cubic Cu3TaS4 (110) on top of cubic InSb (110) by ML-r2SCAN+rVV10 with HSE06 band edges => valence offset (film less substrate) -1.0 eV
I4/mmm Sr2TiO4(001) on P63/mmc InSe(0001) by ML-r2SCAN+rVV10 with HSE06 band edges => valence offset (film less substrate) 0.5 eV
tetragonal InGaSb2 (100) [zincblende (110)] on top of monoclinic ScAl3N4 (010) [wurtzite (11-20)] by ML-r2SCAN+rVV10 with HSE06 band edges => valence offset (film less substrate) 2.4 eV
F-43m ScPdSb(100) on F-43m InP(100) by ML-r2SCAN+rVV10 with HSE06 band edges => valence offset (film less substrate) 1.2 eV
orthorhombic FeSe2 (101) on top of antifluorite Li2O (111) by ML-r2SCAN+rVV10 with HSE06 band edges => valence offset (film less substrate) 0.3 eV
trigonal MgCl2 (0001) on top of cubic Rb2SnCl6 (100) by ML-r2SCAN+rVV10 with HSE06 band edges => valence offset (film less substrate) -2.3 eV
monoclinic ScNbO4 (110) on top of tetragonal BaTiO3 (110) by ML-r2SCAN+rVV10 with HSE06 band edges => valence offset (film less substrate) -0.6 eV
orthorhombic Sr3Sn2O7 (100) on top of orthorhombic CrSBr (001) by ML-r2SCAN+rVV10 with HSE06 band edges => valence offset (film less substrate) 0.6 eV